# Values estimated by a neural network for materials that may not exist

With ML-HSE06+SOC, we obtain for GaAs/In0.3125Al0.6875P0.875Sb0.125, pseudomorphic on AlAs0.5P0.5(001) (remark: this method failed a lab check) a conduction-band offset (In0.3125Al0.6875P0.875Sb0.125 minus GaAs) of -0.17 eV.

Calculations on GaSb0.5As0.5/Ge, pseudomorphic on AlAs0.9375Sb0.0625(001) with ML-HSE06+SOC (remark: this method failed a lab check) yield a conduction-band offset (Ge minus GaAs0.5Sb0.5) of -0.18 eV.

With ML-HSE06+SOC, we obtain for Ge/Ge0.28125Si0.71875, pseudomorphic on Si0.75Ge0.25(110) (remark: this method failed a lab check) a conduction-band offset (Si0.71875Ge0.28125 minus Ge) of -0.16 eV.

Calculations on GaP0.0625As0.9375/GaSb0.1875As0.8125, pseudomorphic on InP(001) with ML-HSE06+SOC (remark: this method failed a lab check) yield a conduction-band offset (GaAs0.8125Sb0.1875 minus GaAs0.9375P0.0625) of -0.02 eV.

With ML-HSE06+SOC, we obtain for Ga0.375In0.625As/Al0.5625In0.4375Sb, pseudomorphic on InP(001) (remark: this method failed a lab check) a conduction-band offset (In0.4375Al0.5625Sb minus In0.625Ga0.375As) of 0.92 eV.

Calculations on Hg0.1875Cd0.0625Mg0.75S0.875Se0.125/ZnSe0.875S0.125, pseudomorphic on GaAs(001) with ML-HSE06+SOC (remark: this method failed a lab check) yield a conduction-band offset (ZnS0.125Se0.875 minus Hg0.1875Cd0.0625Mg0.75S0.875Se0.125) of 0.33 eV.

Calculations on Ga0.1875Al0.8125P/GaP0.875As0.125, pseudomorphic on GaAs(110) with ML-HSE06+SOC (remark: this method failed a lab check) yield a conduction-band offset (GaAs0.125P0.875 minus Al0.8125Ga0.1875P) of 0.24 eV.

Calculations on InAs/GaAs0.125Sb0.875 on In0.875Ga0.125P(001) with ML-HSE06+SOC (remark: this method failed a lab check) yield a conduction-band offset (GaAs0.125Sb0.875 minus InAs) of 0.95 eV.

With ML-HSE06+SOC, we obtain for CdTe/Cd0.5625Mg0.4375S0.25Se0.75 on CdTe(001) (remark: this method failed a lab check) a conduction-band offset (Cd0.5625Mg0.4375S0.25Se0.75 minus CdTe) of -0.25 eV.

With ML-HSE06+SOC, we obtain for In0.375Ga0.625N/In0.25Al0.75N on GaN(10−10) (remark: this method failed a lab check) a conduction-band offset (In0.25Al0.75N minus In0.375Ga0.625N) of 0.92 eV.

With ML-HSE06+SOC, we obtain for GaSb/Al0.9375In0.0625Sb, pseudomorphic on Al0.75Ga0.25Sb(110) (remark: this method failed a lab check) a conduction-band offset (In0.0625Al0.9375Sb minus GaSb) of 0.55 eV.

Calculations on Al0.5In0.5As/In0.875Ga0.125As0.1875P0.8125, pseudomorphic on InAs0.125P0.875(110) with ML-HSE06+SOC (remark: this method failed a lab check) yield a conduction-band offset (In0.875Ga0.125As0.1875P0.8125 minus In0.5Al0.5As) of -0.30 eV.

Calculations on In0.25Al0.125Ga0.625As/MgSe0.3125S0.6875, pseudomorphic on Ge(110) with ML-HSE06+SOC (remark: this method failed a lab check) yield a conduction-band offset (MgS0.6875Se0.3125 minus In0.25Al0.125Ga0.625As) of 0.50 eV.

With ML-HSE06+SOC, we obtain for GaSb/MgS, pseudomorphic on In0.5Al0.5As(001) (remark: this method failed a lab check) a conduction-band offset (MgS minus GaSb) of 0.25 eV.

Calculations on GaP/Ga0.625Al0.375P, pseudomorphic on In0.25Al0.75P(001) with ML-HSE06+SOC (remark: this method failed a lab check) yield a conduction-band offset (Al0.375Ga0.625P minus GaP) of -0.13 eV.

Calculations on GaP0.125As0.875/Al0.0625Ga0.9375As0.875Sb0.125, pseudomorphic on GaAs(001) with ML-HSE06+SOC (remark: this method failed a lab check) yield a conduction-band offset (Al0.0625Ga0.9375As0.875Sb0.125 minus GaAs0.875P0.125) of -0.05 eV.

With ML-HSE06+SOC, we obtain for In0.125Ga0.875As0.875Sb0.125/MgTe0.0625Se0.9375, pseudomorphic on GaAs(001) (remark: this method failed a lab check) a conduction-band offset (MgSe0.9375Te0.0625 minus In0.125Ga0.875As0.875Sb0.125) of 0.51 eV.

With ML-HSE06+SOC, we obtain for GaN/In0.25Al0.125Ga0.625N, pseudomorphic on AlN(10−10) (remark: this method failed a lab check) a conduction-band offset (In0.25Al0.125Ga0.625N minus GaN) of -0.55 eV.

With ML-HSE06+SOC, we obtain for Ga0.8125In0.1875P/AlP, pseudomorphic on InP(001) (remark: this method failed a lab check) a conduction-band offset (AlP minus In0.1875Ga0.8125P) of -0.23 eV.

With ML-HSE06+SOC, we obtain for In0.125Ga0.875As0.125Sb0.875/In0.375Al0.625As0.625Sb0.375, pseudomorphic on GaSb(110) (remark: this method failed a lab check) a conduction-band offset (In0.375Al0.625As0.625Sb0.375 minus In0.125Ga0.875As0.125Sb0.875) of 0.10 eV.

Calculations on ZnSe/Mg0.25Zn0.75S, pseudomorphic on Zn0.5625Mg0.4375S(001) with ML-HSE06+SOC (remark: this method failed a lab check) yield a conduction-band offset (Zn0.75Mg0.25S minus ZnSe) of 0.19 eV.

Calculations on In0.875Al0.125P0.9375Sb0.0625/Al0.9375Ga0.0625As0.3125P0.6875, pseudomorphic on In0.375Al0.625As(110) with ML-HSE06+SOC (remark: this method failed a lab check) yield a conduction-band offset (Al0.9375Ga0.0625As0.3125P0.6875 minus In0.875Al0.125P0.9375Sb0.0625) of 0.00 eV.

Calculations on GaAs0.8125Sb0.1875/In0.5Al0.5P on GaAs(001) with ML-HSE06+SOC (remark: this method failed a lab check) yield a conduction-band offset (In0.5Al0.5P minus GaAs0.8125Sb0.1875) of 0.13 eV.

Calculations on Ge/Ge0.59375Si0.40625, pseudomorphic on GaAs(001) with ML-HSE06+SOC (remark: this method failed a lab check) yield a conduction-band offset (Si0.40625Ge0.59375 minus Ge) of -0.18 eV.

Calculations on InP0.625As0.375/GaSb0.9375As0.0625, pseudomorphic on GaAs(001) with ML-HSE06+SOC (remark: this method failed a lab check) yield a conduction-band offset (GaAs0.0625Sb0.9375 minus InAs0.375P0.625) of 0.48 eV.

Calculations on AlAs/GaAs0.625P0.0625Sb0.3125, pseudomorphic on InP(001) with ML-HSE06+SOC (remark: this method failed a lab check) yield a conduction-band offset (GaAs0.625P0.0625Sb0.3125 minus AlAs) of -0.23 eV.

With ML-HSE06+SOC, we obtain for Sn0.09375Ge0.90625/Si, pseudomorphic on Ge(110) (remark: this method failed a lab check) a conduction-band offset (Si minus Ge0.90625Sn0.09375) of -0.31 eV.

Calculations on Mg0.5Hg0.5Te/ZnTe, pseudomorphic on MgTe(001) with ML-HSE06+SOC (remark: this method failed a lab check) yield a conduction-band offset (ZnTe minus Hg0.5Mg0.5Te) of 0.63 eV.

With ML-HSE06+SOC, we obtain for Ga0.3125Al0.6875P/Si0.09375Ge0.78125Sn0.125, pseudomorphic on In0.25Al0.75As(001) (remark: this method failed a lab check) a conduction-band offset (Si0.09375Ge0.78125Sn0.125 minus Al0.6875Ga0.3125P) of 0.16 eV.

With ML-HSE06+SOC, we obtain for In0.3125Al0.4375Ga0.25N/Al0.6875In0.3125N, pseudomorphic on Al0.1875Ga0.8125N(0001) (remark: this method failed a lab check) a conduction-band offset (In0.3125Al0.6875N minus In0.3125Al0.4375Ga0.25N) of 0.21 eV.

With ML-HSE06+SOC, we obtain for Cd0.5Zn0.5Te/Mg0.5625Zn0.4375Te, pseudomorphic on Al0.0625Ga0.9375Sb(001) (remark: this method failed a lab check) a conduction-band offset (Zn0.4375Mg0.5625Te minus Zn0.5Cd0.5Te) of 0.49 eV.

Calculations on GaP0.0625As0.9375/Zn0.5Hg0.5S, pseudomorphic on GaAs(001) with ML-HSE06+SOC (remark: this method failed a lab check) yield a conduction-band offset (Hg0.5Zn0.5S minus GaAs0.9375P0.0625) of -0.77 eV.